Estimated by a model fitted to DFT

crystal, theory, remark, work of separation [J/m²]
I4/mmm MoSi2(101) on Fm-3m RbCl(100), estimated r²SCAN+rVV10, this method failed a lab check: work of separation, 0.36
orthorhombic GeAsSe(001) on a cubic ScNiSb(110) substrate, estimated r²SCAN+rVV10, -, 0.93
Sr(111) on MgF2(101) (rutile structure), estimated r²SCAN+rVV10, this method failed a lab check: a work of adhesion's change between two substrates, 0.52
tetragonal NbP(001) on an orthorhombic Hf3AlN(001) substrate, estimated r²SCAN+rVV10, -, 3.91
Pm-3m HoTl(111) on Pm-3m NbIr3(111), estimated r²SCAN+rVV10, -, 3.58
tetragonal YSi2(101) on a cubic HoS(100) substrate, estimated r²SCAN+rVV10, -, 1.44
R-3m Ti8C5(01-12) on Fm-3m CoO(100), estimated r²SCAN+rVV10, this method failed a lab check: work of separation, 3.28
Fm-3m Ag(111) on P42/mnm CrO2(110), estimated r²SCAN+rVV10, -, 1.39
Pnnm Zr2Se(100) on Cmc21 Cs2Se3(110), estimated r²SCAN+rVV10, this method failed a lab check: work of separation, 1.4
tetragonal Pt2Si(100) on a cubic KMgF3(100) substrate, estimated r²SCAN+rVV10, this method failed a lab check: work of separation, 0.52
rhombohedral Sb(01-15) on a rhombohedral RbLaO2(0001) substrate, estimated r²SCAN+rVV10, this method failed a lab check: work of separation, 0.31
cubic LaRu2(111) on an orthorhombic LaRhO3(110) substrate, estimated r²SCAN+rVV10, this method failed a lab check: work of separation, 3.6
orthorhombic V3B4(001) on a cubic Na(110) substrate, estimated r²SCAN+rVV10, -, 1.06
hexagonal YCo5(0001) on a tetragonal ZrS(001) substrate, estimated r²SCAN+rVV10, -, 2.06
I41/amd WB(112) on Pm-3m MgPd(100), estimated r²SCAN+rVV10, -, 3.72
Al-terminated AlB2(0001) covered by Co(0001), estimated r²SCAN+rVV10, "this method has passed no lab check, and failed one on pairs that react", 4.36